# ML estimates for known or invented materials (not simulated directly)

When Co-Ni-B-Ta amorphous alloy (30 at.% Ni, 21 at.% B and 10 at.% Ta, balance Co) is calculated with ML-DFT-r2SCAN (remark: a learned potential made the glass), the density (d) is 9.85 g/cc. We ran ML-DFT-r2SCAN on amorphous Co60B10Fe15Ta15 (remark: a learned potential made the glass) and found that its density (d) is 10.43 g/cc. When amorphous Fe51Ta27P22 is calculated with ML-DFT-r2SCAN (remark: a learned potential made the glass), the density (d) is 10.52 g/cc. We ran ML-r2SCAN+rVV10 on a-Hf-Li-Bi-Si-O (cation ratio Hf:Li:Bi:Si = 37:27:24:12) (remark: a learned potential made the glass) and found that its density (d) is 7.30 g/cc. We ran ML-r2SCAN+rVV10 on amorphous Hf59Zr33Si8 oxide (remark: a learned potential made the glass) and found that its density (d) is 7.62 g/cc. We ran ML-r2SCAN+rVV10 on a-S-Sn-Ge (35 at.% Sn and 4 at.% Ge, balance S) (remark: a learned potential made the glass) and found that its density (d) is 4.09 g/cc. We ran ML-r2SCAN+rVV10 on amorphous In91Ga5Sn4 oxide (remark: a learned potential made the glass) and found that its density (d) is 6.83 g/cc. When a-Si-Al-Sr-O (cation ratio Si:Al:Sr = 47:46:7) is calculated with ML-r2SCAN+rVV10 (remark: a learned potential made the glass), the density (d) is 2.72 g/cc. We ran ML-r2SCAN+rVV10 on amorphous Ta54Zr20Ti14Hf12 oxide (remark: a learned potential made the glass) and found that its density (d) is 7.06 g/cc. We ran ML-r2SCAN+rVV10 on a-Si-Na-O (cation ratio Si:Na = 67:33) (remark: a learned potential made the glass) and found that its density (d) is 2.33 g/cc. When a-B-Si-Al-O (cation ratio B:Si:Al = 49:43:8) is calculated with ML-r2SCAN+rVV10 (remark: a learned potential made the glass), the density (d) is 2.05 g/cc. We ran ML-r2SCAN+rVV10 on a-Ba-Ge-O (cation ratio Ba:Ge = 56:44) (remark: a learned potential made the glass) and found that its density (d) is 5.09 g/cc. We ran ML-r2SCAN+rVV10 on amorphous Ge16Te58Se26 (remark: a learned potential made the glass) and found that its density (d) is 5.14 g/cc. When a-Se-Te-Ge (25 at.% Te and 16 at.% Ge, balance Se) is calculated with ML-r2SCAN+rVV10 (remark: a learned potential made the glass), the density (d) is 4.64 g/cc. When Fe-P-Ti amorphous alloy (18 at.% P and 16 at.% Ti, balance Fe) is calculated with ML-DFT-r2SCAN (remark: a learned potential made the glass), the density (d) is 6.62 g/cc. We ran ML-r2SCAN+rVV10 on a-Si-B-Al-O (cation ratio Si:B:Al = 40:38:22) (remark: a learned potential made the glass) and found that its density (d) is 2.17 g/cc. We ran ML-r2SCAN+rVV10 on a-Mg-Si-O (cation ratio Mg:Si = 90:10) (remark: a learned potential made the glass) and found that its density (d) is 2.93 g/cc. We ran ML-r2SCAN+rVV10 on a-Te-Si-Ge (16 at.% Si and 6 at.% Ge, balance Te) (remark: a learned potential made the glass) and found that its density (d) is 5.00 g/cc. We ran ML-r2SCAN+rVV10 on a-Hf-Lu-O (cation ratio Hf:Lu = 58:42) (remark: a learned potential made the glass) and found that its density (d) is 9.40 g/cc. When a-Si₂₇.₅Ba₁₁.₈O₄₈.₆N₁₂.₁ is calculated with ML-r2SCAN+rVV10 (remark: a learned potential made the glass), the density (d) is 3.64 g/cc. When a-(Te₀.₄Ti₀.₂₇Zr₀.₂₅Ge₀.₀₈)O₂ is calculated with ML-r2SCAN+rVV10 (remark: a learned potential made the glass), the density (d) is 4.93 g/cc. We ran ML-r2SCAN+rVV10 on a-Hf-Si-Al-Zr-O (cation ratio Hf:Si:Al:Zr = 70:14:9:7) (remark: a learned potential made the glass) and found that its density (d) is 7.76 g/cc. When amorphous Al73Y17B10 is calculated with ML-DFT-r2SCAN (remark: a learned potential made the glass), the density (d) is 3.65 g/cc. We ran ML-DFT-r2SCAN on Fe-Co-Si-P amorphous alloy (24 at.% Co, 21 at.% Si and 8 at.% P, balance Fe) (remark: a learned potential made the glass) and found that its density (d) is 7.06 g/cc. When amorphous Zn75Hf25 oxynitride with 50% N is calculated with ML-r2SCAN+rVV10 (remark: a learned potential made the glass), the density (d) is 6.97 g/cc. We ran ML-r2SCAN+rVV10 on a-Se-As-In (32 at.% As and 28 at.% In, balance Se) (remark: a learned potential made the glass) and found that its density (d) is 5.37 g/cc. When a-Se-As-Sb (17 at.% As and 3 at.% Sb, balance Se) is calculated with ML-r2SCAN+rVV10 (remark: a learned potential made the glass), the density (d) is 4.37 g/cc. When amorphous Hf77Ta23 oxide is calculated with ML-r2SCAN+rVV10 (remark: a learned potential made the glass), the density (d) is 9.16 g/cc. When Fe-Nb-B amorphous alloy (22 at.% Nb and 14 at.% B, balance Fe) is calculated with ML-DFT-r2SCAN (remark: a learned potential made the glass), the density (d) is 7.78 g/cc. We ran ML-r2SCAN+rVV10 on a-Te-P-As-Se (31 at.% P, 12 at.% As and 3 at.% Se, balance Te) (remark: a learned potential made the glass) and found that its density (d) is 4.90 g/cc. When amorphous B77Si20Sr3 oxide is calculated with ML-r2SCAN+rVV10 (remark: a learned potential made the glass), the density (d) is 2.07 g/cc. We ran ML-r2SCAN+rVV10 on a-Ca-Ge-Si-S (31 at.% Ge, 19 at.% Si and 13 at.% S, balance Ca) (remark: a learned potential made the glass) and found that its density (d) is 3.36 g/cc.